{"formula": "CdMgTe2", "sg": "R3m", "xc": "ML-r2SCAN+rVV10", "hole eff. mass [m_0]": 0.74}
{"formula": "ErMg2H7", "sg": "P41212", "xc": "ML-r2SCAN", "hole eff. mass [m_0]": 1.07}
{"formula": "SnTh7O16", "sg": "Fm-3m", "case": "(1 1 1) face", "xc": "ML-r2SCAN", "surface energy γ [J/m²]": 0.98}
{"formula": "a-Ga-Ta-O-N (cation ratio Ga:Ta = 77:23, N/(N+O) = 0.26)", "xc": "ML-HSE06", "remark": "a learned potential made the glass", "predicted band gap including tail states [eV]": 3.55}